Estimates from a network trained on simulations for possibly hypothetical materials.

crystal & space group & method & remark & result \\
\hline
BaSnN2 & Fd-3m & ML-DFT-r2SCAN & - & bulk modulus 120 GPa \\
glassy S$_{75}$Cu$_{21}$Ge$_{4}$ & - & ML-r2SCAN with HSE06's shift & a learned potential made the glass; this method failed a lab check & estimated E$_{g}$ (Tauc) 1.64 eV \\
Ba$_{2}$LuSn$_{2}$(103) surface & I4$_{1}$/amd & ML-DFT-r2SCAN & - & surface energy 0.60 J/m² \\
Ge(110) contacted by TiC & - & ML-r2SCAN with HSE06 band edges & this method failed a lab check & n-type SBH 0.46 eV \\
amorphous B64Al36 oxide & - & ML-r2SCAN with HSE06's shift & a learned potential made the glass; this method failed a lab check & estimated E$_{g}$ (Tauc) 7.07 eV \\
MnNi$_{7}$Ag$_{16}$S$_{16}$ & C2/m & ML-r2SCAN+U & - & high-frequency dielectric constant ε$_{∞}$ 10.2 \\
I4/mmm Sr2TiO4(001) on P63mc CdBr2(0001) [4H polytype] & - & ML-r2SCAN+rVV10 with HSE06 band edges & - & valence band offset E$_{v}$(Sr$_{2}$TiO$_{4}$) − E$_{v}$(CdBr$_{2}$) 2.85 eV \\
In$_{2}$AsSiS$_{3}$ & P-3m1 & an ML model of an optimally tuned hybrid with spin-orbit coupling & - & estimated band gap E$_{g}$ 1.74 eV \\